# A fitted model's guesses for possibly hypothetical materials (not simulated directly)

trigonal PbBAsO₅ (P3₁) by ML-DFT (r2SCAN) → stiffness coefficient c11 138 GPa
tetragonal YV₂Si₂ (I4/mmm) by ML-DFT (r2SCAN) → stiffness coefficient c11 162 GPa
ZnGa3Fe4Cu4Ir4 (R-3) by ML-DFT (r2SCAN) → stiffness coefficient c11 312 GPa
CaAlZn6Pt4Rh5 (P4/mmm) by ML-DFT (r2SCAN) → stiffness coefficient c11 277 GPa